Surrogate-model predictions

Formula  Theory  Remark  Result
P-31m Ta2N(10-10) on Pnma LaFeO3(110)  surrogate r2SCAN+rVV10  this method failed a lab check: work of separation  work of separation per unit area 2.6 J/m²
rhombohedral CuAlO$_2$(01-12)/half-Heusler YNiSb(100)  surrogate r2SCAN+rVV10  -  work of separation per unit area 1.07 J/m²
P63/mmc Hf3Al3C5(0001) on I-42m Cu2CdGeTe4(110)  surrogate r2SCAN+rVV10  this method failed a lab check: work of separation  work of separation per unit area 1.61 J/m²
rutile IrO$_2$(110)/rhombohedral BaGeF$_6$(11-20)  surrogate r2SCAN+rVV10  this method failed a lab check: work of separation  work of separation per unit area 1.15 J/m²
rhombohedral GeSb$_2$Te$_4$(0001)/trigonal Te(10-10)  surrogate r2SCAN+rVV10  -  work of separation per unit area 0.24 J/m²
hexagonal Nb$_3$Se$_4$(10-10)/orthorhombic Pd$_3$B(110)  surrogate r2SCAN+rVV10  -  work of separation per unit area 1.73 J/m²
La(111) on NbC(001) (rock salt structure)  surrogate r2SCAN+rVV10  this method has passed no lab check, and failed one on pairs that react  interface separation energy 2.46 J/m²
orthorhombic IrSi(011)/tetragonal ZnF$_2$(101)  surrogate r2SCAN+rVV10  this method failed a lab check: work of separation  work of separation per unit area 0.9 J/m²
P213 RhSi(111) on P4/mbm Nb3B2(110)  surrogate r2SCAN+rVV10  -  work of separation per unit area 4.6 J/m²
I4/mmm TiGa3(112) on F-43m CuCl(110)  surrogate r2SCAN+rVV10  this method failed a lab check: work of separation  work of separation per unit area 1.07 J/m²
Pm-3m RuAl(110) on R3m NiS(02-21)  surrogate r2SCAN+rVV10  -  work of separation per unit area 2.79 J/m²
tetragonal Zr$_3$Si(100)/tetragonal MoO$_2$(001)  surrogate r2SCAN+rVV10  -  work of separation per unit area 3.49 J/m²